Surrogate-model predictions

hexagonal Co(10-10)/Si3Ge(110) [diamond structure (100)] stack by estimated r2SCAN+rVV10 (remark: this method failed a lab check: work of separation) -> work of separation (WoS) 3.19 J m-2
BiGaO3(100)/CdP2(010) stack by estimated r2SCAN+rVV10 -> work of separation (WoS) 0.67 J m-2
Ru(10-10)/cubic ZnS(110) stack by estimated r2SCAN+rVV10 (remark: this method failed a lab check: work of separation) -> work of separation (WoS) 2.02 J m-2
Ag(111)/TaSi2(10-11) stack by estimated r2SCAN+rVV10 -> work of separation (WoS) 2.25 J m-2
Ba2Nb5O9(001)/Co2FeAl(110) stack by estimated r2SCAN+rVV10 -> work of separation (WoS) 1.8 J m-2
Fm-3m Rb2TeCl6(111) on Fm-3m ThO2(111) by estimated r2SCAN+rVV10 -> work of separation (WoS) 0.49 J m-2
NiAl(110) bonded to Si-ended La2SiO5(010) by estimated r2SCAN+rVV10 (remark: this method failed a lab check: a work of adhesion's change between two substrates) -> interfacial cleavage energy 1.01 J m-2
Si2CN4(100)/Cu2HgSiTe4(110) stack by estimated r2SCAN+rVV10 -> work of separation (WoS) 0.76 J m-2